These calculated values have been blurred a little, so none is exact

4H-SiC in P63mc, Be on the Si site beside Al in place of one Si atom by approximate HSE06 -> CBM-referenced depth of ε(0/-1) 2.85 eV